These calculated values have been blurred a little, so none is exact

crystal; space group; case; functional; remark; result
tetragonal SnO; -; F_O-V_O complex; approximate HSE06; -; binding energy of the complex formed via F_O(+1) + v_O(0) → F_O–v_O(+1) -0.07 eV
Cu2O; Pn-3m; Cl_O substitutional defect immediately neighbouring the Cu monovacancy; approximate HSE06; -; binding energy of the pair in charge state -1 1.45 eV
monoclinic HfO2; -; one Sr atom in place of a host Hf atom and Mg on the Hf sublattice on neighbouring sites; approximate HSE06; "the host may rearrange around Mg_Hf–Sr_Hf(0); the host may rearrange around Sr_Hf(0)"; binding energy for all-neutral constituents 1.19 eV
wurtzite GaN; -; substitutional manganese on the gallium sublattice next to a V_Ga vacancy; approximate HSE06; -; fixed-charge binding energy for Mn_Ga(-1) + v_Ga(-1) → Mn_Ga–v_Ga(-2) 0.68 eV
silicon; -; Ga_Si substitutional defect adjacent to the Au-on-Si substitution; approximate HSE06; -; neutral complex dissociation energy 1.25 eV
zinc-blende ZnSe; F-43m; substitutional In on the Zn sublattice next to a vacancy on the Se site; approximate HSE06; -; charge-neutral pair binding energy 1.23 eV
wurtzite AlN; -; complex of a Ge atom occupying an Al site and Zr at an Al site; approximate HSE06; -; binding energy (positive if they attract) (Ge_Al(+1) + Zr_Al(+1) → Ge_Al–Zr_Al(+2)) -0.55 eV
monoclinic ZrO2; -; Ta_Zr substitutional defect adjacent to O at an interstitial site; approximate HSE06; -; energy released by the reaction Ta_Zr(+1) + O_i(-2) → Ta_Zr–O_i(-1) 0.23 eV
β-Si3N4; P63/m; complex of a C atom occupying a N site and a P_Si substitution; approximate HSE06; -; binding energy of the neutral pair 4.43 eV
rutile SnO2; P42/mnm; Ta on Sn's site next to a vacancy of O; approximate HSE06; -; charge-neutral pair binding energy -0.8 eV
germanium; -; boron at a germanium site paired with a germanium vacancy; approximate HSE06; -; binding energy of the complex formed via B_Ge(-1) + v_Ge(0) → B_Ge–v_Ge(-1) 0.22 eV
h-BN; P63/mmc; Al atom occupying a B site next to Mg substituting for B; approximate HSE06; Al_B–Mg_B(+1) has rearranged away from the named sites; binding energy (positive if they attract) (Fermi level at the valence band's top) 0.93 eV
wurtzite ZnO; P63mc; nearest-neighbour pair of F on the O sublattice and one F atom in place of a host O atom; approximate HSE06; -; complex binding energy for total charge +2 -0.21 eV
zinc-blende GaAs; F-43m; complex of a N atom occupying an As site and Te substituting for As; approximate HSE06; -; binding energy (positive if they attract) (N_As(0) + Te_As(+1) → N_As–Te_As(+1)) 0.27 eV
hafnon, HfSiO4; -; one P atom in place of a host Si atom and the Y_Hf substitutional defect side by side; approximate HSE06; -; binding energy of the 0 complex 0.47 eV
α-quartz SiO2; -; As on Si's site next to Mg on Si's site; approximate HSE06; -; pair binding energy at total charge 0 1.81 eV
cubic Sc2O3; Ia-3; Zr occupying one Sc site adjacent to the V_O defect; approximate HSE06; -; binding energy (positive if they attract) (Fermi level at the conduction band's bottom) 0.5 eV
molybdenite (MoS2); P63/mmc; N occupying one S site and the S monovacancy side by side; approximate HSE06; -; energy released by the reaction N_S(-1) + v_S(0) → N_S–v_S(-1) 0.92 eV
rhombohedral LaAlO3; -; Mg on the Al sublattice as a nearest neighbour of substitutional Mg on the Al site; approximate HSE06; the host may rearrange around Mg_Al–Mg_Al(0); binding energy of the pair in charge state 0 0.37 eV
zinc-blende ZnS; F-43m; substitutional Cl on the S sublattice next to Cl replacing a S atom; approximate HSE06; the host may rearrange around Cl_S–Cl_S(0); energy gain upon Cl_S(+1) + Cl_S(+1) + 2 e⁻ → Cl_S–Cl_S(0) 0.88 eV
InGaZnO4; P2/m; first-neighbour pair formed by one Ga atom in place of a host Zn atom and a single Zn atom replacing Ga, an ordered alloy; approximate HSE06; -; binding energy associated with Ga_Zn(+1) + Zn_Ga(0) → Ga_Zn–Zn_Ga(+1) -0.3 eV
4H-SiC; -; B_Si-O_i pair; approximate HSE06; B_Si–O_i can rearrange into a lower defect; binding energy in the neutral charge state 1.69 eV
2H-WSe2; P63/mmc; Cl on Se's site next to interstitial H; approximate HSE06; -; binding energy (positive if they attract) (Cl_Se(0) + H_i(0) + e⁻ → Cl_Se–H_i(-1)) 0.82 eV
HfZrO4; Pc; one La atom in place of a host Hf atom and Ti substituting for Hf on neighbouring sites, an ordered alloy; approximate HSE06; -; binding energy (attraction positive) for La_Hf(-1) + Ti_Hf(-1) → La_Hf–Ti_Hf(-2) 0.21 eV